Rb2Si4O9 in P-62m
functional: ML-r2SCAN+rVV10
CBM effective mass: 0.50 mₑ

NaAlS2 in C2/m, (1 0 2) slab
functional: ML-r2SCAN+rVV10
IP: 5.67 eV

Ti2WMoC3 in Cm
functional: ML-r²SCAN
E_form: -0.59 eV/atom

In0.9375Ga0.0625As/In0.25Ga0.75As0.1875Sb0.8125 heterojunction, (001) orientation, at the in-plane lattice constant of AlAs0.375Sb0.625
functional: ML-HSE06+SOC
remark: this method failed a lab check
conduction band offset E_c(In0.25Ga0.75As0.1875Sb0.8125) − E_c(In0.9375Ga0.0625As): 0.68 eV